Surrogate-model predictions for possibly hypothetical materials (not calculations).

With ML-r2SCAN, we obtain for a dilute Ru solute in Ni [Fm-3m] a heat of solution from its element of 0.5 eV.
With ML-r2SCAN, we obtain for a dilute Mn solute in Y [I41/amd] a heat of solution from its element of 0.5 eV.